# Surrogate-model predictions for real and hypothetical materials

Calculations on ZnSb<sub>2</sub> [P2<sub>1</sub>/c] with ML-DFT-r2SCAN yield a bulk modulus of 43.5 GPa.